Crystal; Symmetry; Method; Photovoltaic efficiency limit of a 0.5 μm film from direct optical transitions [%]
Ca4SiN4; Pnma; ML-r2SCAN shifted to the HSE06 gap; 4.2
Na2YScS4; P2/m; ML-r2SCAN+rVV10 shifted to the HSE06 gap; 1.3
SrLa2SnO6; R3; ML-r2SCAN shifted to the HSE06 gap; 0.0
Rb3Y2NpSe6; C2/m; ML-r2SCAN+rVV10 shifted to the HSE06 gap; 17.5
thorium pyrophosphate; R-3; ML-r2SCAN shifted to the HSE06 gap; 0.0
Ba3Mn2F12; Pnnm; ML-r2SCAN shifted to the HSE06 gap; 0.1
AcSBr; P21/c; ML-r2SCAN+rVV10 shifted to the HSE06 gap; 0.0
RaNa9P20; R-3c; ML-r2SCAN shifted to the HSE06 gap; 17.2